Throughout this document, values are a machine-learned model's estimates of what the named functional would produce, not calculations or measurements. Some random noise has been added.

Within estimated r2SCAN, the interface segregation energy (lowest-energy interface site minus semiconductor bulk site) for the HfGe2/Ge(001) heterointerface hosting substitutional Se (remark: an idealized interface) comes to -3.6 eV.
System: the Yb/Si(111) interface with Be occupying one Si site (remark: an idealized interface); functional: estimated r2SCAN; bulk-to-interface segregation energy: -1.20 eV.
The predicted bulk-to-interface transfer energy (dopant energy at the best interface site minus that in the semiconductor) for the Mg-on-Ge substitution placed at the VRh3-on-Ge(001) interface (remark: an idealized interface), using estimated r2SCAN, is about -1.8 eV.
For the HfGe/Si(111) interface with a single Mg atom replacing Si (remark: an idealized interface), the estimated r2SCAN interfacial segregation energy is -3.3 eV.
Property: dopant segregation energy (positive if the dopant prefers the semiconductor interior to every interface site); system: Sb on the Si sublattice at the plane of contact between RuO2 (rutile type) and SiGe(001) (remark: an idealized interface); estimated r2SCAN value: about -0.78 eV.
Modelling a single Se atom replacing Ge at an interface site in the LaGe/Ge(001) stack (remark: an idealized interface) with estimated r2SCAN, one finds that the segregation energy (dopant energy at the best interface site minus that inside the semiconductor) is -2.94 eV.
